{"compound": "trigonal Se(101̄0) covered by cubic ZrRu(100)", "method": "ML-r2SCAN+rVV10 with HSE06 band edges", "remark": "this method failed a lab check", "barrier height Φ_Bn [eV]": 1.06}
{"compound": "tetragonal BaMoO₄(101) covered by fcc Pt(100), fit 2", "method": "ML-r2SCAN+rVV10 with HSE06 band edges", "remark": "this method failed a lab check", "barrier height Φ_Bn [eV]": 2.16}
{"compound": "Pm-3m ZrRh3(111) on P-1 Mg2V2O7(001)", "method": "ML-r2SCAN+rVV10 with HSE06 band edges", "remark": "this method failed a lab check", "barrier height Φ_Bn [eV]": 0.52}
{"compound": "olivine-type Ca₂GeO₄(101) covered by tetragonal Sn(100)", "method": "ML-r2SCAN+rVV10 with HSE06 band edges", "remark": "this method failed a lab check", "barrier height Φ_Bn [eV]": 1.75}
{"compound": "hexagonal CdSe(0001)A covered by tetragonal MoO₂(100)", "method": "ML-r2SCAN+rVV10 with HSE06 band edges", "remark": "this method failed a lab check", "barrier height Φ_Bn [eV]": 0.65}
{"compound": "M'-GdTaO₄(010) covered by hexagonal AuSn(101̄0)", "method": "ML-r2SCAN+rVV10 with HSE06 band edges", "remark": "this method failed a lab check; 4f levels left out", "barrier height Φ_Bn [eV]": 1.12}
{"compound": "hexagonal Na₃As(0001) covered by fcc Cu(111)", "method": "ML-r2SCAN+rVV10 with HSE06 band edges", "remark": "this method failed a lab check", "barrier height Φ_Bn [eV]": -0.18}
{"compound": "triclinic HfZrO₄(001) [baddeleyite (001)] covered by fcc Al(100)", "method": "ML-r2SCAN+rVV10 with HSE06 band edges", "remark": "this method failed a lab check", "barrier height Φ_Bn [eV]": 0.86}
{"compound": "orthorhombic Ag₂GeO₃(011) covered by fcc Al(111)", "method": "ML-r2SCAN+rVV10 with HSE06 band edges", "remark": "this method failed a lab check", "barrier height Φ_Bn [eV]": -0.12}
{"compound": "rhombohedral NaInSe₂(101̄4) covered by cubic HfN(100)", "method": "ML-r2SCAN+rVV10 with HSE06 band edges", "remark": "this method failed a lab check", "barrier height Φ_Bn [eV]": -0.15}
{"compound": "Fm-3m Pd(111) on P42/mnm CoF2(110)", "method": "ML-r2SCAN+rVV10 with HSE06 band edges", "remark": "this method failed a lab check", "barrier height Φ_Bn [eV]": 2.95}
{"compound": "orthorhombic AlGaN₂(010) [wurtzite (10-10)] covered by tetragonal Ni₂B(110)", "method": "ML-r2SCAN+rVV10 with HSE06 band edges", "remark": "this method failed a lab check", "barrier height Φ_Bn [eV]": 2.15}
{"compound": "Pm-3m SrMg(110) on Ia-3d Y3Al5O12(110)", "method": "ML-r2SCAN+rVV10 with HSE06 band edges", "remark": "this method failed a lab check", "barrier height Φ_Bn [eV]": 1.23}
{"compound": "I41md NbAs(001) on C2/m BiS2(10-1)", "method": "ML-r2SCAN+rVV10 with HSE06 band edges", "remark": "this method failed a lab check", "barrier height Φ_Bn [eV]": 0.70}
{"compound": "cubic LaN(100) covered by bcc K(110)", "method": "ML-r2SCAN+rVV10 with HSE06 band edges", "remark": "this method failed a lab check", "barrier height Φ_Bn [eV]": -0.51}
{"compound": "Fm-3m Al(110) on Fm-3m Li3Sb(110), fit 4", "method": "ML-r2SCAN+rVV10 with HSE06 band edges", "remark": "this method failed a lab check", "barrier height Φ_Bn [eV]": 0.46}